Estimated by a model fitted to DFT

ML-predicted HSE run on α-aluminum oxide, pair made of a B-on-Al substitution and a Fe-on-Al substitution (remark: shallow levels aren't counted) finished: charge-state transition level (3-/4-) referenced to the VBM = 7.99 eV
ML-predicted HSE run on monoclinic HfO2 (P21/c), Mg on Hf's site next to Ni on Hf's site (remark: shallow levels aren't counted) finished: charge-state transition level (2-/3-) referenced to the VBM = 2.1 eV
ML-estimated HSE run on β-silicon carbide, pair made of a Sb-on-C substitution and a Zn-on-C substitution (remark: shallow levels aren't counted) finished: charge-state transition level (1+/0) referenced to the VBM = 0.97 eV